Q: What does ML-r2SCAN give for the (111) tetragonal PrNi3B surface (P4mm)?
A: The γ_surf is 1.62 J m⁻².

Task: estimate the ML-r2SCAN result for the (30-31) hexagonal HfNi3 surface (P6/mmm).
Answer: γ_surf 2.53 J m⁻²